Estimates, from a fitted model

For each compound: ML-estimated Debye characteristic temperature [K]; ML-estimated enthalpy of formation [eV/atom]
Na3Ca3BP4 | 350 -0.8
Ag11Bi3 | 160 0.04
Cs0.03Tl0.97Cl | 140 -1.1
YbIrC | 250 -0.52
SrCu2As1.8Sb0.2 | 240 -0.59
Hf3Ni4Sn4 | 330 -0.59
S0.97Te0.03 | 180 -0.01
VFe0.9Sb0.4Bi0.6 (F-43m, #216) | 280 -0.09
LaFeSbO | 280 -1.8
Mg2AlP | 440 -0.44
Ca0.98Cd0.02Cl2 | 250 -2.7
SnBMo | 410 -0.23
SmRhZn (Pnma) | 230 -0.67
Li2AlFe2P3 | 430 -0.66
Pb1.27Bi0.73Pd | 150 -0.25
CoCl2O6 | 270 -0.32
Hg2TeS | 140 -0.18
CoPtBi3 | 160 -0.12
SrEuFeNi3As4 | 250 -0.71
SrAl11V | 420 -0.18
In17S15 | 210 -0.66
LaMo2B2C | 480 -0.46
Hf0.06Dy0.94Co1.71As2 | 320 -0.77
LaRhIn | 210 -0.73